Estimated by a model fitted to DFT

zinc oxide (ZnO), defect pair of lanthanum on the zinc site and indium on the zinc site (La_Zn–In_Zn) by ML-estimated HSE06 => binding energy (positive if they attract) (In_Zn(+1) + La_Zn(+1) → In_Zn–La_Zn(+2)) -0.43 eV
monoclinic HfO2 (P21/c), Te on O's site next to W on Hf's site by surrogate HSE06 => binding energy (positive if they attract) (Te_O(0) + W_Hf(+2) → Te_O–W_Hf(+2)) 0.88 eV
monoclinic zirconia (P21/c, No. 14), defect pair of manganese on the zirconium site and carbon on the oxygen site (Mn_Zr–C_O) by ML-HSE06 => binding energy (positive if they attract) (C_O(-2) + Mn_Zr(-1) → C_O–Mn_Zr(-3)) 0.01 eV
gallium nitride (GaN), defect pair of interstitial hydrogen and interstitial carbon (H_i–C_i) by surrogate HSE06 => binding energy (positive if they attract) (C_i(-1) + H_i(+1) → C_i–H_i(0)) 2.42 eV
ordered Hf0.5Zr0.5O2 (Pc, No. 7), defect pair of interstitial beryllium and fluorine on the oxygen site (Be_i–F_O), ordered mixed crystal by estimated HSE06 => binding energy (positive if they attract) (Fermi level at mid-gap) -0.31 eV
indium phosphide (InP), defect pair of scandium on the indium site and aluminum on the indium site (Sc_In–Al_In) by estimated HSE06 => binding energy (positive if they attract) (Al_In(0) + Sc_In(0) → Al_In–Sc_In(0)) -0.04 eV
germanium (Ge), defect pair of a substitutional fluorine dopant and a substitutional boron dopant (F_Ge–B_Ge) by surrogate HSE06 => binding energy (positive if they attract) (Fermi level at the conduction band's bottom) 0.03 eV
β-silicon carbide, defect pair of aluminum on the carbon site and silver on the silicon site (Al_C–Ag_Si) by estimated HSE06 => binding energy (positive if they attract) (Ag_Si(0) + Al_C(+2) → Ag_Si–Al_C(+2)) 2.53 eV